Machine-learning estimates, not calculations

| Formula | Space group | Case | Theory | Remark | Result |
|---|---|---|---|---|---|
| m-O$_{2}$Zr | - | P–Ca defect pair ($\mathrm{P_{Zr}}$–$\mathrm{Ca_{Zr}}$) | ML-estimated HSE | - | E$_{bind}$ (neutral pair from neutral constituents, positive means attraction) 3.79 eV |
| monoclinic Ga$_{2}$O$_{3}$ | - | W–Li defect pair ($\mathrm{W_{Ga}}$–$\mathrm{Li_{Ga}}$) | estimated HSE | - | E$_{bind}$ ($\mathrm{Li_{Ga}}^{-}$ + $\mathrm{W_{Ga}}^{3+}$ ⇌ ($\mathrm{Li_{Ga}}$–$\mathrm{W_{Ga}}$)$^{2+}$, positive means attraction) 1.71 eV |
| bixbyite In$_{2}$O$_{3}$ | No. 206 | Zn–Li defect pair ($\mathrm{Zn_{In}}$–$\mathrm{Li_{In}}$) | surrogate HSE | shallow levels aren't counted | transition level ε(2+/+) measured from the VBM 0.02 eV |
| alpha-Al$_{2}$O$_{3}$ | No. 167 | vacancy–Li defect pair ($\mathrm{v_{Al}}$–$\mathrm{Li_{Al}}$) | ML-HSE | - | E$_{bind}$ (Fermi energy at the valence band edge, positive means attraction) 0.19 eV |
| rhombohedral LiO$_{3}$Ta | - | $\mathrm{Pd_{i}}$ diffusion, neutral | estimated r²SCAN | - | migration barrier 0.8 eV |
| alpha-quartz O$_{2}$Si | No. 154 | Lu–Cd defect pair ($\mathrm{Lu_{Si}}$–$\mathrm{Cd_{Si}}$) | estimated HSE | - | E$_{bind}$ ($\mathrm{Cd_{Si}}^{2-}$ + $\mathrm{Lu_{Si}}^{-}$ ⇌ ($\mathrm{Cd_{Si}}$–$\mathrm{Lu_{Si}}$)$^{3-}$, positive means attraction) -1.69 eV |
| tetragonal GeO$_{2}$ | - | Be–C defect pair ($\mathrm{Be_{i}}$–$\mathrm{C_{O}}$) | ML-estimated HSE | - | E$_{bind}$ ($\mathrm{C_{O}}^{6+}$ + $\mathrm{Be_{i}}^{2+}$ ⇌ ($\mathrm{C_{O}}$–$\mathrm{Be_{i}}$)$^{8+}$, positive means attraction) -2.58 eV |
| 2H-WSe2 | P63/mmc | Cl on Se's site next to interstitial Mn | ML-predicted HSE | - | E$_{bind}$ ($\mathrm{Cl_{Se}}^{+}$ + $\mathrm{Mn_{i}}^{0}$ ⇌ ($\mathrm{Cl_{Se}}$–$\mathrm{Mn_{i}}$)$^{+}$, positive means attraction) 0.44 eV |
| beta-N$_{4}$Si$_{3}$ | - | P–La defect pair ($\mathrm{P_{Si}}$–$\mathrm{La_{Si}}$) | estimated HSE | - | E$_{bind}$ ($\mathrm{La_{Si}}^{-}$ + $\mathrm{P_{Si}}^{+}$ ⇌ ($\mathrm{La_{Si}}$–$\mathrm{P_{Si}}$)$^{0}$, positive means attraction) 1.08 eV |
| zinc-blende SeZn | No. 216 | Cu–Cl defect pair ($\mathrm{Cu_{i}}$–$\mathrm{Cl_{i}}$) | ML-HSE | - | E$_{bind}$ (neutral pair from neutral constituents, positive means attraction) 2.38 eV |
| C | No. 227 | O–Al defect pair ($\mathrm{O_{i}}$–$\mathrm{Al_{C}}$) | estimated HSE | - | E$_{bind}$ (Fermi energy at the conduction band edge, positive means attraction) 0.01 eV |
| hexagonal La$_{2}$O$_{3}$ | No. 164 | In–Ba defect pair ($\mathrm{In_{La}}$–$\mathrm{Ba_{La}}$) | estimated HSE | - | E$_{bind}$ ($\mathrm{Ba_{La}}^{+}$ + $\mathrm{In_{La}}^{0}$ ⇌ ($\mathrm{Ba_{La}}$–$\mathrm{In_{La}}$)$^{+}$, positive means attraction) 0.64 eV |
| SiC | F-43m | Ba migration by the vacancy mechanism, 3C, on Si's site, paired with a vacancy of Si, charge +2 | surrogate r²SCAN | - | migration barrier 5.81 eV |
| ordered Hf$_{0.5}$Zr$_{0.5}$O$_{2}$ | No. 7 | Zn–Ga defect pair ($\mathrm{Zn_{Hf}}$–$\mathrm{Ga_{Hf}}$), ordered arrangement of the alloy atoms | ML-HSE | - | E$_{bind}$ ($\mathrm{Ga_{Hf}}^{-}$ + $\mathrm{Zn_{Hf}}^{2-}$ ⇌ ($\mathrm{Ga_{Hf}}$–$\mathrm{Zn_{Hf}}$)$^{3-}$, positive means attraction) -0.05 eV |
| HfO2 | Pca21 | Mg on Hf's site next to interstitial Be | ML-predicted HSE | shallow levels aren't counted | transition level ε(2−/4−) measured from the VBM 5.84 eV |
| wurtzite GaN | P63mc | Re on Ga's site next to interstitial Cr | estimated HSE | - | E$_{bind}$ ($\mathrm{Re_{Ga}}^{2+}$ + $\mathrm{Cr_{i}}^{2+}$ ⇌ ($\mathrm{Re_{Ga}}$–$\mathrm{Cr_{i}}$)$^{4+}$, positive means attraction) -1.57 eV |